Compound  Space group  Theory  Result
SrCa3Si7SbP12  P-1  ML-r²SCAN+rVV10  hole mass 1.44 m_e
LiMgOF  Pnma  ML-DFT (r2SCAN)  hole mass 2.03 m_e
La4Zr3O12  P-1, #2  an ML model of a calculation of effective masses (r²SCAN on HSE06's structure, without spin-orbit coupling)  mean hole mass 6.5 mₑ
PtU(PO4)2  C2/m, #12  ML-DFT (r2SCAN)  hole mass 12.4 m_e
Y2TiN2Se2  I41/acd  ML-r²SCAN, averaged at 300 K, over all directions  mean hole mass 0.47 mₑ
AgCo2FeCr8S16  R3m, #160  ML-DFT (r2SCAN)  hole mass 2.77 m_e
Mo2SiO5  R-3c, #167  ML-DFT (r2SCAN)  hole mass 4.2 m_e
BeH2Br2  C2/c  ML-r²SCAN+rVV10  hole mass 2.81 m_e
Cs2LiNd(BO3)2  Pbcm, #57  ML-DFT (r2SCAN)  hole mass 4.7 m_e
SrZr(BO3)2  P63/m, #176  ML-DFT (r2SCAN)  hole mass 2.44 m_e
Mn3(SH)2F4  Pnnm, #58  ML-DFT (r2SCAN)  hole mass 2.73 m_e
Ba2CrO5  I41/acd, #142  ML-DFT (r2SCAN)  hole mass 2.89 m_e
CsNa2BAs4P  Amm2, #38  ML-r²SCAN+rVV10  hole mass 1.13 m_e
In2(TeO3)3  P21/c, #14  ML-DFT (r2SCAN)  hole mass 5.0 m_e
CaZnSi3O8  P-1  ML-DFT (r2SCAN)  hole mass 8.0 m_e
OsBr6F2  P21/c, #14  ML-r²SCAN+rVV10  hole mass 2.45 m_e
Li3Ga2CuF8  P4/mmm, #123  ML-DFT (r2SCAN)  hole mass 8.5 m_e
Na3Al2V3O12  Ia-3d, #230  ML-DFT (r2SCAN)  hole mass 5.2 m_e
Rb3IF2  Immm, #71  ML-r²SCAN+rVV10  hole mass 2.18 m_e
Ca2ZnN2  Pnnm, #58  ML-DFT (r2SCAN)  hole mass 1.24 m_e
CsRb3Dy4Mo8O32  P2/c, #13  ML-DFT (r2SCAN)  hole mass 12.9 m_e
C2H4O2N2  P21/c, #14  ML-DFT (r2SCAN)  hole mass 3.15 m_e
Na2RbLaF6  Fm-3m, #225  ML-DFT (r2SCAN)  hole mass 6.2 m_e
Tl3Bi2NpTe6  P4/mmm  ML-r²SCAN+rVV10  hole mass 0.77 m_e
Sr3MnCo2Bi11O25  Pm, #6  ML-r²SCAN+U  hole mass 6.5 m_e
Zr5Ge3O16  P-4  ML-DFT (r2SCAN)  hole mass 5.5 m_e
Mn4Zn3GeO13  R3, #146  ML-r²SCAN+U  hole mass 5.0 m_e
Cs3MoF8  I-42m, #121  ML-r²SCAN+U  hole mass 22.8 m_e
Th2Nb2O9  C2221  ML-DFT (r2SCAN)  hole mass 3.23 m_e
Rb3Ca2UO6  C2/m, #12  ML-DFT (r2SCAN)  hole mass 48 m_e
C11H18F3AgO3  P21/m, #11  ML-r²SCAN+rVV10  hole mass 7.4 m_e
C10H12BrFAs3S  P21, #4  ML-r²SCAN+rVV10  hole mass 5.7 m_e